Hf₄Al₃C₂ (hafnium aluminum carbide) (No. 63), (010) facet
functional: ML-RPBE
E_ads of OOH (RPBE): 2.21 eV

Cu2MgSiSe3S (Cm), As on Si's site
functional: an ML model of the study of a defect (r2SCAN, against HSE06's band edges)
remark: further charges may be stable
defect formation enthalpy at mid-gap EF under the growth conditions most favourable to the defect: 1.72 eV

La₃Si₂O₈Cl (No. 15), migration of the chlorine interstitial, ion charge: -1, path: the easiest
functional: ML-r2SCAN on a learned potential's paths
Em: 0.14 eV

Rh-Al-Bi compound Rh₂Al₂Bi (No. 12)
functional: ML-r²SCAN
G-modulus: 39.2 GPa

Ti-Fe-Ga compound TiFe₂Ga (No. 121), (312) facet
functional: ML-GGA-PBEsol
E_vac − EF: 4.11 eV

Na3Mg2HgSb3 (P-1)
functional: ML-r²SCAN
G-modulus: 16.5 GPa

melt-quenched amorphous Ta₂O₅-HfO₂-GeO₂ (38 mol% HfO₂ and 21.1 mol% GeO₂, balance Ta₂O₅)
functional: ML-r2SCAN+rVV10
remark: a learned potential made the glass
E-modulus: 97 GPa

In₀.₃₁₂₅Ga₀.₆₈₇₅As₀.₀₆₂₅Sb₀.₉₃₇₅/CdS₁₋ₓTeₓ (x = 0.375), (001) orientation, at the in-plane lattice constant of In₀.₇₅Al₀.₂₅As
functional: ML-HSE06 + spin-orbit coupling
remark: this method failed a lab check
conduction band offset (CdS₀.₆₂₅Te₀.₃₇₅ relative to In₀.₃₁₂₅Ga₀.₆₈₇₅As₀.₀₆₂₅Sb₀.₉₃₇₅): -0.40 eV

film of hexagonal CuAlO₂(112̄0) on Na₂HgO₂(001)
functional: ML-r2SCAN+rVV10 with HSE06 band edges
valence band offset (CuAlO₂ relative to Na₂HgO₂): 1.38 eV

Ba₂TeGe₆ (No. 71)
functional: ML-HSE
estimated bandgap: 0.00 eV

Sr4Mg2Cd3Hg3P8 (P3m1)
functional: ML-r²SCAN
estimated bandgap: 0.74 eV

Ca₁₀Fe₂Ag₄P₅ (calcium iron silver phosphide) (No. 150)
functional: ML-HSE
estimated bandgap: 0.00 eV